# Estimates from a network trained on simulations for known or invented materials

Task: estimate the ML-r²SCAN result for AuO₈P₂Y (No. 148).
Answer: hole effective mass mh* 4 m_e